This document contains no calculations or measurements, only machine-learned estimates of what each named method would give. Some random noise has been added.

For reference, the ML-estimated r2SCAN relaxed separation energy per unit area for an interface holding an amount of chlorine equivalent to 2/3 ML between Ca(111) and B-terminated CuAl2-structured W2B(001) (remark: not checked against measurements) is 2.0 J/m2.
For Be(0001) deposited over 0.38 ML of silicon on rhombohedral MoB2-structured MoB2(10-14) (remark: not checked against measurements), we find the ML-estimated r2SCAN work of adhesion (energy per area to part the interface into relaxed surfaces, leaving the impurity where the energy is lower) to be about 1.46 J/m2.
ML-estimated r2SCAN predicts the relaxed work of adhesion for the interface between Sb(0001) and wurtzite-structured ZnO(10-10) containing a sheet density of 6.0e14 chlorine atoms per cm² (remark: not checked against measurements) to be 0.3 J/m2.
Q: What is the ML-estimated r2SCAN+rVV10 relaxed work of separation for the W(110)/B-terminated aluminium diboride-structured ScB2(11-21) junction incorporating carbon at 2.4 atoms per nm² (remark: this method has passed no lab check, and failed one on pairs that react)? A: about 4.8 J/m2.
The predicted relaxed work of adhesion for a layer of In(101) on a substrate of Nb-terminated aluminium diboride-structured NbB2(0001) with carbon at a dose of 5.3e14 cm^-2 sandwiched between them (remark: this method has passed no lab check, and failed one on pairs that react), using ML-estimated r2SCAN+rVV10, is 2.6 J/m2.
